| formula | symmetry | system | theory | remark | result |
|---|---|---|---|---|---|
| Ba4Sr3BeWO11 | P-1 | - | ML-r2SCAN | - | predicted E_gap 3.2 eV |
| Ba2SnO4 | I4/mmm | (110) surface, from the bulk band edges | ML-HSE06 | - | ionization energy 6.6 eV |
| Sr3PdAs2 | Pnma | interstitial Cu | an ML model of the study of a defect (r2SCAN+rVV10, against HSE06's band edges) | further charges may be stable | ΔEf of the defect at midgap under optimal growth conditions for its formation 1.3 eV |
| ZrNi2Si2 in contact with ZnSe(001) | - | - | ML-r2SCAN | - | areal energy density of the interface 0.8 J m-2 |
| LaAgP2Se6 | P-31c | - | ML-r2SCAN+rVV10 | - | CBM effective mass 1.8 m0 |
| K3Tm3GeAsPd18Se25 | P-1 | - | ML-HSE06 | 4f levels left out | predicted E_gap 0.1 eV |
| Yb2BN2 | I4/mmm | - | ML-r2SCAN | - | room-temperature resistivity 27 μΩ·cm |
| Mo5SeO18 | P-3 | - | ML-r2SCAN+U | - | clamped-ion dielectric permittivity ε(∞) 5.5 |
| La2TlIn | P4/mmm | point defect V_Tl (q = 0), Tl-rich conditions | ML-r2SCAN | - | defect formation energy 1.5 eV |
| H21C20Br9N4 | Pmmm | - | ML-r2SCAN+rVV10 | - | formation energy 0.0 eV atom⁻¹ |
| Au(111)/Mo2B(101) interface | - | - | ML-r2SCAN+rVV10 | this method failed a lab check | ideal work of separation (W_sep) 3.3 J m-2 |
| amorphous Te0.9Se0.1 | - | - | ML-r2SCAN+rVV10 | a learned potential made the glass | mass density ρm 5.7 g/cc |
| Sb2SiSe5 | P-1 | (010) surface | ML-r2SCAN+rVV10 | - | ionization energy 5.7 eV |
| Cs2Fe2HfO3(PO4)2 | R32 | - | ML-r2SCAN+U | - | bulk modulus B0 71 GPa |
| Se impurity in Ru at T = 600 K | - | - | ML-r2SCAN | - | free energy of solute segregation to grain boundaries -1.2 eV |
| TiB in contact with InGaP2(110) | - | - | ML-r2SCAN | - | areal energy density of the interface 0.8 J m-2 |
| CdBeS2 | P-4m2 | (114) surface | ML-r2SCAN | - | ionization energy 6.3 eV |
| amorphous Ir34Pt10W56 | - | - | ML-r2SCAN | a learned potential made the glass; the modulus is about 15% above a fully relaxed glass's | Young's modulus 215 GPa |
| Al(001)/Ni2Si(101) interface | - | - | ML-r2SCAN+rVV10 | this method failed a lab check | ideal work of separation (W_sep) 3.3 J m-2 |
| LaPd2Zn | R-3m | - | ML-r2SCAN | - | predicted E_gap 0.0 eV |
| LiNiAsO4 | Pnma | - | ML-r2SCAN+U | - | formation energy -1.7 eV atom⁻¹ |
| Mo3SnC | I4/mcm | Sn–Mo antisite pair, charge: 0 | ML-r2SCAN | - | energy required to interchange two atoms on nearby lattice sites 3.1 eV |
| LuAl3Te6 | P-31c | (0001) facet | ML-r2SCAN+rVV10 | - | ionization energy 5.7 eV |
| La3Zn2Al | C2221 | - | ML-r2SCAN | - | formation energy -0.3 eV atom⁻¹ |